compound, space group, system, functional, remark, E(+/0) - E_VBM [eV]
MgAs4, No. 92, tellurium-for-arsenic substitution, ML-r²SCAN with HSE06 band edges, further charges may be stable, 1.22